This document contains no calculations or measurements, only machine-learned estimates of what each named method would give. Some random noise has been added.

Surrogate r2SCAN segregation energy (negative when the best interface site is more stable than a site inside the semiconductor) for substitutional Be at the interface that Ge(111) forms with Yb3Ge5 (remark: an idealized interface): 0.00 eV.
The entry for an interstitial Fe atom at the Si(001) face beneath a layer of amorphous Hf0.5Zr0.5O1.45N0.36 (remark: an idealized interface; a learned potential made the glass) records the surrogate r2SCAN segregation energy (dopant energy at the best interface site minus that inside the semiconductor) as about -0.5 eV.
For the dopant segregation energy (positive if the dopant prefers the semiconductor interior to every interface site) for an interstitial W atom at the junction of Pt2Ge and Si(111) (remark: an idealized interface), the surrogate r2SCAN value is -2.03 eV.
Based on surrogate r2SCAN, the best-site segregation energy (interface minus semiconductor interior) for an extra Hf atom between lattice sites located at the Si(001)/amorphous In0.8Nb0.2O1.7 boundary (remark: an idealized interface; a learned potential made the glass) is estimated at -5.7 eV.
For TaRu on Si(111) with interstitial Co at the interface (remark: an idealized interface), the energy of segregation (dopant at the optimal interface site minus dopant in the semiconductor) at the surrogate r2SCAN level of theory is about -2.28 eV.
For interstitial Co at the La (fcc)/Si(110) interface (remark: an idealized interface), we find the surrogate r2SCAN dopant segregation energy (best interface site relative to the semiconductor interior, negative if the interface is preferred) to be -2.6 eV.
Surrogate r2SCAN puts the interface segregation energy (referenced to the dopant inside the semiconductor, negative if the best interface site attracts it) for the C_Si substitutional defect at the plane of contact between CaBi2 and Si(001) (remark: an idealized interface) at -0.5 eV.
For an interface between Ta5Si3 and Si(111) containing one Zn atom in an interstitial position (remark: an idealized interface), the segregation energy (energy change on moving the dopant from inside the semiconductor to its most stable interface site) expected from surrogate r2SCAN is -1.7 eV.
Our surrogate r2SCAN estimate of the best-site segregation energy for one C atom in an interstitial position at the interface of ZrGe2 on Si(001) (remark: an idealized interface) is -1.76 eV.
If you need the segregation energy (minimum dopant energy over interface sites minus its energy within the semiconductor) for As occupying one Si site at the YS/Si(111) interface (remark: an idealized interface), surrogate r2SCAN gives -1.0 eV.
